Surrogate-model predictions

[ML-r2SCAN+rVV10] tetragonal lutetium(III) telluride (space group I4_1md): ⟨ω_ph⟩ = 100 1/cm
[ML-r2SCAN] Cu2HgSiAsTe3 (space group Cm): conduction-band density-of-states effective mass = 0.35 mₑ
[ML-r2SCAN+rVV10] tetragonal Cu5GaTe4 (space group I-42m): ρλ product along the best axis = 99 ×10⁻¹⁶ Ω m²
[ML-r2SCAN shifted to the HSE06 gap] triclinic Bi25InO39 (space group P1): linear absorption coefficient (direct transitions, 589 nm) = 0.0 per μm
[ML-r2SCAN] hexagonal La6MgAg4As6Pt3 (space group P6_3/mmc): ρλ product along the best axis = 53.4 ×10⁻¹⁶ Ω m²
[ML-r2SCAN] tetragonal Mg2Al5 (space group I4/mmm): ρ·λ = 9.2 ×10⁻¹⁶ Ω m²
[ML-r2SCAN] rhombohedral Sc4RhY2Ag (space group R-3m): ρλ product along the best axis = 17.7 ×10⁻¹⁶ Ω m²
[ML-r2SCAN+rVV10 with HSE06 band edges] cubic NbN (100)/orthorhombic Bi2MoO6 (110) contact (remark: this method failed a lab check): hole injection barrier = 2.98 eV